Values estimated by a neural network (not first-principles results).

Ti₅Sn₃/Si(100) metal-semiconductor junction, with S segregation; ML-r2SCAN; interface energy per unit area: -0.1 J/m²